In0.8125Al0.1875As/In0.5Al0.5As on GaAs0.8125Sb0.1875(001); ML-HSE06+SOC (remark: this method failed a lab check); hole barrier from the first layer into the second: 0.3 eV
InP/In0.1875Al0.75Ga0.0625As0.625Sb0.375 grown on InP(001); ML-HSE06+SOC (remark: this method failed a lab check); hole barrier from the first layer into the second: -0.5 eV
InP/AlAs1−xSbx (x = 0.4375) grown on InAs0.125P0.875(001); ML-HSE06+SOC (remark: this method failed a lab check); hole barrier from the first layer into the second: -0.4 eV
Si0.75Ge0.15625Sn0.09375/Si0.25Ge0.75 on Si(001); ML-HSE06+SOC (remark: this method failed a lab check); hole barrier from the first layer into the second: -0.3 eV
InxAl1−xAs (x = 0.375)/InxAl1−xP (x = 0.6875) grown on GaAs(110); ML-HSE06+SOC (remark: this method failed a lab check); hole barrier from the first layer into the second: 0.4 eV
Zn0.6875Cd0.3125S0.75Se0.25/InSb grown on InP(001); ML-HSE06+SOC (remark: this method failed a lab check); hole barrier from the first layer into the second: -2.1 eV
AlAs/GaAs1−xPx (x = 0.125) grown on Al0.6875Ga0.3125As(110); ML-HSE06+SOC (remark: this method failed a lab check); hole barrier from the first layer into the second: -0.6 eV
InxAl1−xAs (x = 0.1875)/InxAl1−xAs (x = 0.3125) grown on InSb(001); ML-HSE06+SOC (remark: this method failed a lab check); hole barrier from the first layer into the second: 0.0 eV
Ge/Si1−xGex (x = 0.15625) grown on Si0.375Ge0.625(001); ML-HSE06+SOC (remark: this method failed a lab check); hole barrier from the first layer into the second: 0.6 eV
CdS/InAs1−xPx (x = 0.875) grown on InP(110); ML-HSE06+SOC (remark: this method failed a lab check); hole barrier from the first layer into the second: -1.0 eV
InxGa1−xAs (x = 0.5625)/Zn0.1875Mg0.8125S0.875Se0.125 grown on GaAs(110); ML-HSE06+SOC (remark: this method failed a lab check); hole barrier from the first layer into the second: 2.4 eV
Al0.4375Ga0.5625As/Al0.3125Ga0.6875As0.875Sb0.125 on Ge(110); ML-HSE06+SOC (remark: this method failed a lab check); hole barrier from the first layer into the second: -0.3 eV
InAs1−xPx (x = 0.8125)/HgxCd1−xS (x = 0.1875) grown on InP(001); ML-HSE06+SOC (remark: this method failed a lab check); hole barrier from the first layer into the second: 0.8 eV
InxGa1−xP (x = 0.25)/In0.4375Ga0.5625As0.6875Sb0.3125 grown on In0.8125Ga0.1875Sb(001); ML-HSE06+SOC (remark: this method failed a lab check); hole barrier from the first layer into the second: -0.2 eV
GaAs1−xSbx (x = 0.125)/InAs grown on In0.8125Ga0.1875As(001); ML-HSE06+SOC (remark: this method failed a lab check); hole barrier from the first layer into the second: 0.3 eV
In0.5Al0.5As0.5625Sb0.4375/InAs grown on AlSb(001); ML-HSE06+SOC (remark: this method failed a lab check); hole barrier from the first layer into the second: 0.1 eV